Estimates, from a fitted model

For each compound: ML-estimated Poisson's ratio; ML-estimated thermal conductivity [W/(cm K)]; ML-estimated bulk modulus [GPa]
InO2, 0.33 0.130 187
TeSe2, 0.26 0.0159 19.2
Ca2V2C3N, 0.24 0.081 130
Rb3NiF5, 0.29 0.0183 36.9
Ti6AlGeC4, 0.18 0.268 166
Mo0.08Ta0.92CuS3, 0.25 0.0187 39.6
Mg2Sb2S2O11, 0.26 0.0229 44.4
CuSi2, 0.28 0.301 112
MoI6, 0.27 0.0090 11.2
Zr2.25Cu2Sn0.75 (P42/mnm), 0.30 0.092 119
Ti0.95Nb0.05C, 0.18 0.387 245
ordered Ti3Al0.5Ga0.5C2 (#194), 0.19 0.263 161
Zr4H9N4Sb, 0.25 0.0421 65
AgBr3H2, 0.36 0.0056 16.2
indium antimonate (InSbO4), 0.30 0.297 194
La3Zr2SnAsO13, 0.32 0.0175 138
YB5.6Si0.3, 0.26 0.328 177
Li0.2Na0.8YF4, 0.31 0.0382 75
Al6As (R-3m), 0.28 0.320 74
Fe0.96Co0.04, 0.29 0.64 160
Co3Si4 (#12), 0.29 0.255 183
AgTa0.16Sb0.84O3 (#57), 0.30 0.0268 136
LuDy2, 0.25 0.095 43.5
Pt5Ga, 0.37 0.235 253